Estimates for ideal, clean interfaces

ML-r²SCAN+rVV10 predicts that R-3m Sb(0001) on P63/mmc LaSeF(0001) (remark: this method failed a lab check: work of separation) has a work of separation of 0.4 J/m². ML-r²SCAN+rVV10 predicts that tetragonal Sn(101) covered by cubic RuAl(100) has a work of separation of 4 J/m². ML-r²SCAN+rVV10 predicts that hexagonal AgAlO2(11-20) covered by orthorhombic BaPd(111) (remark: this method failed a lab check: work of separation) has a work of separation of 1.4 J/m². ML-r²SCAN+rVV10 predicts that Fm-3m NdSe(100) on P-3m1 PtS2(0001) (remark: this method failed a lab check: work of separation) has a work of separation of 1.3 J/m². ML-r²SCAN+rVV10 gives Pmmn Cu3Sn(001) on R-3m RbErS2(10-14) (remark: this method failed a lab check: work of separation) a work of separation of 0.7 J/m². ML-r²SCAN+rVV10 predicts that hexagonal AgCoO2(0001) covered by tetragonal TaRu(110) (remark: this method failed a lab check: work of separation) has a work of separation of 2.7 J/m². ML-r²SCAN+rVV10 gives the V(110)/LaB6(111) interface (remark: this method has passed no lab check, and failed one on pairs that react) a work of separation of 3.6 J/m². ML-r²SCAN+rVV10 gives Pt(001) on LiCl(110) (rock salt structure) (remark: this method failed a lab check: a work of adhesion's change between two substrates) a work of separation of 0.7 J/m². ML-r²SCAN+rVV10 gives cubic InSb(111)A covered by tetragonal CoPt(101) (remark: this method failed a lab check: work of separation) a work of separation of 2.2 J/m². ML-r²SCAN+rVV10 predicts that hexagonal LiPd(10-11) covered by rhombohedral LiPb(11-20) has a work of separation of 1.6 J/m². ML-r²SCAN+rVV10 predicts that P63mc CdS(11-20) on Ibam Ba2ZnBi2(010) has a work of separation of 0.9 J/m². ML-r²SCAN+rVV10 predicts that Pm-3m Sc3InN(110) on P63/mmc AgAlO2(10-10) (remark: this method failed a lab check: work of separation) has a work of separation of 2.7 J/m². ML-r²SCAN+rVV10 gives cubic RuSe2(100) covered by tetragonal Nd2O2Te(103) a work of separation of 0.9 J/m². ML-r²SCAN+rVV10 predicts that Fm-3m LaP(100) on Fm-3m SnF3(110) has a work of separation of 0.8 J/m². ML-r²SCAN+rVV10 predicts that tetragonal CuGaSe2(110) covered by tetragonal Ni2B(211) (remark: this method failed a lab check: work of separation) has a work of separation of 1.7 J/m². ML-r²SCAN+rVV10 gives rhombohedral RbDyS2(10-11) covered by cubic Ca(100) (remark: this method failed a lab check: work of separation) a work of separation of 1 J/m². ML-r²SCAN+rVV10 gives the Al(111)/Sc2Si2O7(110) interface (remark: this method failed a lab check: a work of adhesion's change between two substrates) a work of separation of 0.7 J/m². ML-r²SCAN+rVV10 predicts that monoclinic Al2O3(100) covered by cubic LuMg(110) (remark: this method failed a lab check: work of separation) has a work of separation of 0.8 J/m². ML-r²SCAN+rVV10 predicts that trigonal SiTe2(10-10) covered by cubic Nb(110) has a work of separation of 2.9 J/m². ML-r²SCAN+rVV10 predicts that tetragonal TaRu(111) covered by cubic Co(111) has a work of separation of 4.3 J/m². ML-r²SCAN+rVV10 gives cubic Al(100) covered by cubic MgPd(100) a work of separation of 3.5 J/m². ML-r²SCAN+rVV10 gives cubic YSe(100) covered by cubic ScRh3(100) a work of separation of 3.1 J/m². ML-r²SCAN+rVV10 gives Ibam Ba2ZnBi2(010) on I222 Ag2BaSnS4(001) a work of separation of 0.7 J/m². ML-r²SCAN+rVV10 gives rhombohedral KBiS2(11-20) covered by tetragonal NbP(001) (remark: this method failed a lab check: work of separation) a work of separation of 1.9 J/m².